A fitted model's guesses for materials that may not exist.

formula & symmetry & case & functional & remark & result \\
\hline
Sn3P4 & I-42m, #121 & (001) slab & ML-r²SCAN+rVV10 & - & ionization potential 5.3 eV \\
Li2GeSi6O15 & P-1, #2 & temperature: 300 & ML-DFT-r2SCAN & - & isotropic average of the lattice thermal conductivity tensor at 300 K without isotopic disorder (phonon Boltzmann equation, r2SCAN meta-GGA) 2.2 W/(m·K) \\
R-3m RbPrSe2(10-14) on Pmc21 AlInN2(100) [wurtzite (11-20)] & - & - & ML-r²SCAN+rVV10 with HSE06 band edges & 4f levels left out & valence band offset of the film with respect to the substrate 0.2 eV \\
Na3Ru2CoO6 & C2/m, #12 & - & ML-r²SCAN+U & - & formation energy from the elements -1.5 eV/atom \\
CaEr2Zn5Se9 & Fd-3m & - & ML-r²SCAN, quasi-harmonic to first order & - & average linear CTE at 300 K (r2SCAN) 10 ppm/K \\
amorphous Ge52Hf23Si15Ta10 oxide & - & - & ML-r²SCAN+rVV10 & a learned potential made the glass & ρ 5.1 g/cc \\
ZrTi2Ga & Cmcm & (010) surface & ML-r²SCAN+rVV10 & - & work function Φ 3.5 eV \\
Ta4Ti4Cu3Ir & P-6m2, #187 & - & ML-DFT-r2SCAN & - & shear modulus μ 66 GPa \\
Zr3Sc2Sr & P4132, #213 & (211) slab & an ML model of the study of adsorption in HSE06+D4 (starting from r²SCAN's structures) & - & H adsorption energy (HSE06+D4) -1.3 eV \\
Ta & Im-3m & dilute Ba solute & ML-DFT-r2SCAN & - & solution energy relative to the elemental solute 5.0 eV \\
Cs3Ti2S2Br7 & Cmcm, #63 & - & ML-DFT-r2SCAN & - & shear modulus μ 7 GPa \\
Na2LiLa9S12 & P63, #173 & - & ML-r²SCAN+rVV10 & - & shear modulus μ 36 GPa \\